Estimated by a model fitted to DFT

| formula | theory | remark | work of separation W_sep [J/m²] |
|---|---|---|---|
| film of LiPd(10-10) on PtS(110) | ML-predicted r²SCAN+rVV10 | this method failed a lab check: work of separation | 2.18 |
| film of V2C(010) on NbRu(110) | ML-predicted r²SCAN+rVV10 | - | 5.05 |
| film of TiSi2(021) [Cmcm] on V3Sb(110) | ML-predicted r²SCAN+rVV10 | - | 4.95 |
| I41md NbAs(001) on Cmc21 MoP2(010) | ML-predicted r²SCAN+rVV10 | - | 3.59 |
| film of Yb(111) on HfN(100) | ML-predicted r²SCAN+rVV10 | - | 1.64 |
| film of PdGa(100) on ZnWO4(010) | ML-predicted r²SCAN+rVV10 | this method failed a lab check: work of separation | 0.79 |
| film of Ni3Ge(110) on Cu2O(110) | ML-predicted r²SCAN+rVV10 | this method failed a lab check: work of separation | 3.02 |
| film of GaSb(110) on Ca2Ta2O7(110) | ML-predicted r²SCAN+rVV10 | - | 0.42 |